At the ML-r²SCAN with HSE06 band edges level, CoGa on an AlGaSb2(110) substrate (remark: this method failed a lab check) shows an n-type Schottky barrier of 0.42 eV.
According to ML-r²SCAN with HSE06 band edges, PtAl2 on a 3C-SiC(110) substrate (remark: this method failed a lab check) has an n-type Schottky barrier of 0.86 eV.
According to ML-r²SCAN with HSE06 band edges, TiPdGe on a CdTe(110) substrate (remark: this method failed a lab check) has an n-type Schottky barrier of 0.08 eV.
At the ML-r²SCAN with HSE06 band edges level, Zr2Pd on AlN(0001) (remark: this method failed a lab check) shows an n-type Schottky barrier of 2.90 eV.
According to ML-r²SCAN with HSE06 band edges, Ir on a SiGe(100) substrate (remark: this method failed a lab check) has an n-type Schottky barrier of 0.80 eV.
At the ML-r²SCAN with HSE06 band edges level, Zr3Si2 on an InAlP2(001) substrate (remark: this method failed a lab check) shows an n-type Schottky barrier of 1.02 eV.
According to ML-r²SCAN with HSE06 band edges, TaSi2 on a diamond(100) substrate (remark: this method failed a lab check) has an n-type Schottky barrier of 4.23 eV.
At the ML-r²SCAN with HSE06 band edges level, VIr3 on a CdSe(000-1) substrate (remark: this method failed a lab check) shows an n-type Schottky barrier of 0.31 eV.